# Predictions of a model fitted to DFT for real and hypothetical materials (not simulated directly)

With ML-r2SCAN, we obtain for Hf3Si2 on 3C-SiC(001) an interface energy of 2.00 J/m². With ML-r2SCAN with hybrid band edges, we obtain for the InGaAs2/a-Ta0.6Zr0.4O2.3 interface (remark: a learned potential made the glass; this method failed a lab check) an electron barrier of 2.17 eV. Calculations on RhTe2 on a CdTe(110) substrate with ML-r2SCAN yield an interface energy of 0.66 J/m². Calculations on HfSi2(010) [Cmcm]/SnSb2Te4(0001) [R-3m] with ML-r2SCAN+rVV10 (remark: this method failed a lab check) yield a work of separation of 1.33 J/m². With ML-r2SCAN+rVV10, we obtain for a-(La2O3)0.481(ZnO)0.296(SiO2)0.222 (remark: a learned potential made the glass) a Young's modulus of 80 GPa. Calculations on a-(SiO2)0.658(Sc2O3)0.168(Al2O3)0.128(La2O3)0.047 with ML-r2SCAN (remark: a learned potential made the glass) yield a formation energy of -3.20 eV/atom. Calculations on amorphous Co46Si43Ti11 oxide with ML-HSE06 (remark: a learned potential made the glass) yield a predicted gap with tail states of 4.35 eV. With ML-HSE06, we obtain for a boron atom occupying a germanium lattice site in germanium disulfide in No. 43 (remark: further charges may be stable) a transition level above valence band (0/-1) of 1.04 eV. With ML-r2SCAN, we obtain for Fe11Co3MoPt9 in F-43m an energy of formation of -0.19 eV per atom. With ML-HSE06, we obtain for Sr10As2Se7 in P-1 a predicted band gap of 1.78 eV. With ML-r2SCAN, we obtain for the molybdenum aluminum germanide Mo3Al4Ge2 in No. 5 a predicted band gap of 0.00 eV. Calculations on CsRbWSe2S in No. 12 with ML-r2SCAN+rVV10 yield a hole mass of 2.71 m_e. With ML-HSE06 on a learned potential's paths, we obtain for aluminum vacancy diffusion in Al3Si2P3 in No. 160 (ion charge: 2, path: the easiest) a migration barrier of 1.43 eV. With ML-r2SCAN+rVV10, we obtain for Se and W on each other's sites in W3Se2S14 in P1 (charge: 0) an energy to exchange two nearby atoms of 4.26 eV. With ML-r2SCAN+U on a learned potential's paths, we obtain for H migration by the vacancy mechanism in C11H12CoN2O4 in P-1 (charge: 2, path: the easiest) a migration barrier of 0.80 eV. With ML-PBEsol, we obtain for a (11-1)-oriented surface of hafnium protactinium scandium nitride Hf5Pa2ScN8 in No. 12 a surface energy of 2.15 J/m².